Approximate values: calculated results with some random noise added.

Checked the approximate HSE06 (1 0 0) in-plane migration barrier for As hopping between interstitial positions in monoclinic ZrO$_2$ (charge state -1) and got 1.7 eV.
In approximate r²SCAN, the segregation energy per defect associated with a Σ3(111) GB in Ir with Si segregated to the large-volume substitutional site in a 2-fold supercell is about -0.84 eV.
Approximate HSE06 | the vacancy-H pair (Vac$_{\mathrm{O}}$–H$_{\mathrm{i}}$) in zircon-type HfSiO$_4$ (remark: the atom fills the vacancy) | metastable transition level ε(+/0) measured down from the CBM | 1.81 eV
The predicted work of separation per unit area for R-3 MgTiO3(01-12) on Pm-3m Rb3AuO(110), using approximate r2SCAN+rVV10, is 1.26 J/m2.
Going by approximate r²SCAN, the energy difference ΔE for Si-site substitution in the first Si atomic layer, measured from the main interface site for substitutional Mg on Ge or Si sites at the Si$_{0.75}$Ge$_{0.25}$/Si(001) interface (1.69×10¹⁴ per cm²) (remark: the alloy is an ordered stand-in) should be about 0.23 eV.
The approximate HSE06 data give the association energy (positive means attraction) for neutral pair from neutral constituents for Ti on Zr's site next to Y on Zr's site in monoclinic ZrO2 (P21/c) as 0.5 eV.
For a Σ3(111) boundary in molybdenum containing an interstitial carbon impurity at site 3, we find the approximate r²SCAN segregation energy per defect to be -1.40 eV.
Estimated association energy (positive means attraction) for Al$_{\mathrm{Hf}}^{×}$ + Ca$_{\mathrm{Hf}}^{×}$ ⇌ (Al$_{\mathrm{Hf}}$-Ca$_{\mathrm{Hf}}$)$^{×}$ for the Al-Ca pair (AlHf–CaHf) in monoclinic HfO$_2$ (P2$_1$/c) (remark: the host may rearrange around Al_Hf–Ca_Hf(0); the host may rearrange around Ca_Hf(0)) (approximate r²SCAN): 1.3 eV.
Approximate r²SCAN predicts the relative energy when substituting for Ge in the bulk-like region of Ge (main interface site = 0) for Al_Ge at the GaAs/Ge(110) heterointerface (1.46×10¹⁴ per cm²) to be 0.18 eV.
According to approximate r²SCAN, the minimum computed energy of the pair at 4.07 Å relative to the pair at its shortest separation (total charge -1) for the C-Ta pair (CO–TaHf) in ferroelectric orthorhombic HfO$_2$ equals 1.0 eV.
